Estimates for ideal, clean interfaces

the interface between Ca(111) and Hf-terminated SrHfO3(101) (orthorhombic perovskite type) was studied in estimated r2SCAN+rVV10 (remark: this method failed a lab check: a work of adhesion's change between two substrates), where its work of separation equals 1.3 J/m².
Within estimated r2SCAN+rVV10, CuZn(110) on ZrO2(100) (polar orthorhombic hafnia structure) (remark: this method failed a lab check: a work of adhesion's change between two substrates) is found to have a work of separation of 1 J/m².
a CsCl-type YbIn(110)/tetragonal CuGaS2(110) stack was studied in estimated r2SCAN+rVV10 (remark: this method failed a lab check: work of separation), where its work of separation equals 1.6 J/m².
Within estimated r2SCAN+rVV10, P42/mnm TaO2(101) on Pm-3m YbPd(110) is found to have a work of separation of 2.1 J/m².
RuAl(110) on BeO(10−10) (wurtzite structure) was studied in estimated r2SCAN+rVV10 (remark: this method failed a lab check: a work of adhesion's change between two substrates), where its work of separation equals 1 J/m².
Within estimated r2SCAN+rVV10, the interface between Pd(111) and SiO2(111) (α-cristobalite structure) (remark: this method failed a lab check: a work of adhesion's change between two substrates) is found to have a work of separation of 0.8 J/m².
Within estimated r2SCAN+rVV10, the interface between Ca(111) and WSi2(110) (molybdenum disilicide type) (remark: this method has passed no lab check, and failed one on pairs that react) is found to have a work of separation of 2.2 J/m².
a cubic YB6(110)/bcc Cr(110) stack was studied in estimated r2SCAN+rVV10, where its work of separation equals 3.6 J/m².
Within estimated r2SCAN+rVV10, a β′-NbRu(110)/cubic HfC(100) stack is found to have a work of separation of 3.7 J/m².
a rhombohedral Bi2Se3(0001)/trigonal SrSb2O6(11-20) stack was studied in estimated r2SCAN+rVV10, where its work of separation equals 0.3 J/m².
Cmcm ScGe(111) on P63/mmc V2AlC(10-10) was studied in estimated r2SCAN+rVV10, where its work of separation equals 1.8 J/m².
Fm-3m LaS(100) on P-62m SrAs(10-10) was studied in estimated r2SCAN+rVV10 (remark: this method failed a lab check: work of separation), where its work of separation equals 1 J/m².